formula & theory & n-type Schottky barrier [eV] \\
\hline
BeAl$_{2}$O$_{4}$ (100) covered by Fe (110) & ML-r2SCAN+rVV10 with HSE06 band edges & 4.70 \\